Estimated by a model fitted to DFT

surrogate HSE06 predicts that a complex of the Cr_i defect and Ba substituting for Hf at nearest-neighbour separation in polar orthorhombic HfO2 (remark: shallow levels aren't counted) has a -2/-3 ionization level above the VBM of 5.3 eV.